Machine-learning estimates, not calculations

## β-Ga2O3, Mo_Ga-Cu_i complex
estimated HSE06 results
remark: shallow levels aren't counted
distance of the +1/-1 level below the conduction band: 0.11 eV

## zinc-blende GaAs in F-43m, N atom occupying an As site next to Re at a Ga site
ML-HSE06 results
complex binding energy, N_As(0) + Re_Ga(+2) → N_As–Re_Ga(+2): -0.05 eV

## monoclinic HfO2, empty Hf lattice site with substitutional Al on the Hf site as its nearest neighbour
ML-HSE06 results
remark: shallow levels aren't counted
ε(-3/-5) − E_V: 2.46 eV

## α-quartz SiO2, Li_Si-V_O complex
ML-predicted HSE06 results
remark: shallow levels aren't counted
transition level above valence band (-2/-3): 6.07 eV

## diamond cubic silicon in Fd-3m, cubic, vanadium at an interstitial site paired with vanadium at an interstitial site
surrogate HSE results
remark: shallow levels aren't counted
transition level above valence band (+1/0): 0.73 eV

## SiC, As(Si) diffusing via V(Si) in the -1 charge state, 4H
estimated HSE06 results
migration barrier: 4.48 eV

## hafnon (HfSiO4), Al on Hf's site next to a vacancy of O
ML-HSE06 results
binding energy of the pair in charge state +2: 1.01 eV

## SnO2, Re(i) in the +2 charge state, rutile
surrogate r2SCAN results
activation energy for migration: 1.71 eV